Estimates, from a fitted model

The ML-estimated E_g of Mn$_{0.35}$TePb$_{0.65}$ at room temperature is 0.45 eV.
The ML-estimated formation enthalpy per atom of WS3 at room temperature is -0.38 eV per atom.